Estimates for ideal, clean interfaces

Ca (001) on top of SiC (110) (zinc blende structure) was studied in ML-estimated r²SCAN+rVV10 (remark: this method failed its lab check), where its work of separation (WoS) equals 2.2 J/m^2.